Within ML-r2SCAN+rVV10, MnY₆Te₂ (space group No. 189) is found to have a log moment slope with log volume of 0.6.
Within ML-r2SCAN+U, Cr₂MgTeO₆ (space group No. 1) is found to have an estimated least direct gap slope with log volume of -0.4 eV.
Within ML-r2SCAN, SnFeSr₂ (space group No. 225) is found to have an interband ε2 (3 eV) of 8.
Within ML-r2SCAN+rVV10 shifted to the HSE06 gap, Na₂KRbBr₄ (space group No. 10) is found to have a refractive index at 589 nm of 1.7.
Within ML-r2SCAN+rVV10, BaO₃ (space group No. 12) is found to have a mean phonon frequency of 294 cm-1.
Within ML-r2SCAN, SnAl₃CaYN₆ (space group No. 143) is found to have an estimated least direct gap of 2.8 eV.
Within ML-r2SCAN, PtSnLaGe (space group No. 38) is found to have a lowest plasma frequency of 2.9 eV.
ThNiSb₂ (space group No. 166) was studied in ML-r2SCAN, where its permittivity at 633 nm (ε2) equals 17.
Within ML-r2SCAN+rVV10 shifted to the HSE06 gap, C₁₂H₁₉TaO₆ (space group No. 4) is found to have a birefringence at 589 nm of 0.07.
BaBi4Ga (space group Pmma) was studied in ML-r2SCAN, where its mean sound speed equals 1.3 km/s.
Within ML-r2SCAN+rVV10, RhY (space group No. 166) is found to have a permittivity at 633 nm (ε1) of -4.
Within ML-r2SCAN, a neutral Mg vacancy in Mg2InB2 (space group P-6m2) (Mg-rich) is found to have a unrelaxed formation energy of 1.5 eV.
Within ML-r2SCAN, Bi₂Fe₃Pd₃ (space group No. 157) is found to have an interband ε2 (1 eV) of 36.
Within ML-r2SCAN, W₂Ir₂MoCa₆N₉ (space group No. 26) is found to have a size of the spin polarisation at Fermi level of 4 %.
titanium(IV) sulfite (space group No. 14) was studied in ML-r2SCAN+U shifted to the HSE06 gap, where its refractive index at long wavelengths equals 2.0.
Within ML-r2SCAN, Ag₅Ta₆Ge (space group No. 65) is found to have a reflectance (550 nm) of 55 %.